Q: What does ML-HSE06 hybrid DFT give for KSr3HfAl4Si4N13 in C2/c?
A: The ion-clamped dielectric constant is 4.36.

Q: What does ML-r2SCAN meta-GGA give for Au$_3$Ir in contact with a-HfO$_2$ (remark: a learned potential made the glass; this method failed a lab check)?
A: The effective gate work function φ$_m$,eff is 4.85 eV.

Q: What does ML-HSE06 hybrid DFT give for monoclinic Si$_5$Ni$_2$WO$_{12}$ in Pc, No. 7?
A: The predicted energy band gap is 2.10 eV.

Task: estimate the ML-r2SCAN+rVV10 result for amorphous H44C30Si16O10 at 2.312 g/cm³ (remark: a learned potential made the glass).
Answer: modulus of elasticity 136 GPa

Q: What does ML-DD-RSH-CAM with spin-orbit coupling give for monoclinic Rb$_2$SiTe$_6$Se$_6$ in P2$_1$, No. 4?
A: The predicted energy band gap is 1.81 eV.

Task: estimate the ML-RPBE result for monoclinic Ba$_4$Pd(100) surface in P2/m, No. 10.
Answer: RPBE ΔE$_{ads}$(*H) -0.48 eV

Task: estimate the ML-HSE06 with spin-orbit coupling where it matters, averaged at 300 K, over all directions result for rhombohedral ordered CdTe$_{0.5}$Se$_{0.5}$ in R3m, No. 160 (carriers: both).
Answer: average hole effective mass (HSE06) 0.51 m_0

Task: estimate the ML-r2SCAN meta-GGA result for monoclinic Li$_3$ScF$_6$(10$\bar{1}$) surface in P2$_1$/c, No. 14.
Answer: surface energy 0.54 J m⁻²

Q: What does ML-HSE06 + spin-orbit coupling give for the interface of AlAsSb (Sb content 87.5%) with ZnSSe (Se content 81.25%), (110) orientation, at the in-plane lattice constant of Ge (remark: this method failed a lab check)?
A: The CBM of ZnS$_{0.1875}$Se$_{0.8125}$ relative to AlAs$_{0.125}$Sb$_{0.875}$ is 0.17 eV.

Q: What does ML-HSE06 hybrid DFT give for the Mg₂CdWO₆ (010) surface in Imma, No. 74 (from the bulk band edges)?
A: The VBM depth below vacuum is 7.40 eV.

Task: estimate the ML-r2SCAN meta-GGA result for DyZr3N2 in I4/mmm.
Answer: ΔE$_f$ -1.31 eV per atom

Q: What does ML-r2SCAN+rVV10 give for a R$\bar{3}$m GaGeTe(0001)/Immm K$_2$PtS$_2$(011) stack (remark: this method failed a lab check)?
A: The separation work is 0.28 J m⁻².

Task: estimate the ML-r2SCAN meta-GGA result for double perovskite La$_2$ZnTiO$_6$(100) surface.
Answer: surface energy 1.16 J m⁻²

Task: estimate the ML-r2SCAN on a learned potential's paths result for migration of the strontium interstitial in orthorhombic Sr$_3$(BH$_4$)$_3$(BO$_3$) in Cmc2$_1$, No. 36 (ion charge: 2, path: the easiest).
Answer: migration barrier 1.99 eV

Task: estimate the ML-r2SCAN+rVV10 with HSE06 band edges result for a Fm$\bar{3}$m TbAs(100)/Fm$\bar{3}$m PbSe(111) stack (remark: this method failed a lab check; 4f levels left out).
Answer: Schottky barrier height for electrons 0.12 eV

Q: What does ML-r2SCAN and r2SCAN+rVV10 give for triclinic HgCON$_2$H$_4$F$_2$ in P$\bar{1}$, No. 2?
A: The ion-clamped dielectric constant is 2.74.

Q: What does ML-r2SCAN+rVV10 give for a Pt(111) contact to ML WSi$_2$N$_4$?
A: The rigid work of separation is 0.56 J m⁻².

Q: What does ML-r2SCAN meta-GGA give for the (100) surface of In2Al3As5 in Cmc21?
A: The surface energy is 0.64 J m⁻².

Q: What does ML-r2SCAN+rVV10 give for a-La$_{0.64}$Al$_{0.36}$O$_{1.39}$N$_{0.073}$ (remark: a learned potential made the glass)?
A: The modulus of elasticity is 87 GPa.

Q: What does ML-r2SCAN+rVV10 give for a-Al$_{0.42}$Si$_{0.36}$W$_{0.22}$O$_{1.462}$N$_{0.365}$ (remark: a learned potential made the glass)?
A: The mass density is 4.12 g/cm³.

Q: What does ML-r2SCAN meta-GGA give for monoclinic Hg$_2$WO$_5$ in P2/m, No. 10?
A: The predicted energy band gap is 2.31 eV.

Task: estimate the ML-r2SCAN meta-GGA result for Y6Pd5Zn in Cmmm.
Answer: bulk modulus 91 GPa

Q: What does ML-r2SCAN meta-GGA give for the La/ZnSe(110) interface?
A: The specific interfacial energy is -4.49 J m⁻².

Q: What does ML-r2SCAN meta-GGA give for ε-Zn(OH)$_2$ (evaluated at temperature T = 300 K)?
A: The isotope-pure lattice thermal conductivity (LTC) is 5.6 W m⁻¹ K⁻¹.

Q: What does ML-r2SCAN+D3 give for a-Ge$_{39}$Si$_{20}$Te$_{18}$S$_{23}$ (remark: a learned potential made the glass)?
A: The predicted E$_{gap}$ (excl. tail states) is 1.31 eV.

Q: What does ML-r2SCAN meta-GGA give for orthorhombic Tm(SeO$_3$)Cl in Pnma, No. 62?
A: The electron band mass is 3.7 m_0.

Task: estimate the ML-r2SCAN with HSE06 band edges result for iridium substituting for germanium (Ir$_\text{Ge}$) in orthorhombic Rb$_3$AuGe$_4$ in Pmmn, No. 59 (at the allowed chemical potentials that minimize its formation energy) (remark: further charges may be stable).
Answer: defect formation energy E^f for a mid-gap Fermi level 1.89 eV

Task: estimate the ML-r2SCAN meta-GGA result for tetragonal TiVAlNi in P4mm, No. 99.
Answer: ΔE$_f$ -0.37 eV per atom

Task: estimate the ML-HSE06 + spin-orbit coupling result for the interface of InPSb (Sb content 12.5%) with InAlP (In content 56.25%), (001) orientation, at the in-plane lattice constant of GaAs (remark: this method failed a lab check).
Answer: CBM of In$_{0.5625}$Al$_{0.4375}$P relative to InP$_{0.875}$Sb$_{0.125}$ 0.47 eV

Q: What does ML-r2SCAN+rVV10 give for KNaCe2Te4 in P2/m?
A: The electron band mass is 27.3 m_0.

Task: estimate the ML model of the study of adsorption in HSE06 (starting from r2SCAN+rVV10's structures) result for orthorhombic ZnSiN$_2$(010) surface in Pna2$_1$, No. 33.
Answer: S adsorption energy (HSE06) -0.13 eV

Task: estimate the ML-r2SCAN meta-GGA result for a neutral gallium monovacancy (V$_\text{Ga}$) in hexagonal BaGa$_5$ in P6/mmm, No. 191 (under gallium-rich conditions).
Answer: formation energy 0.01 eV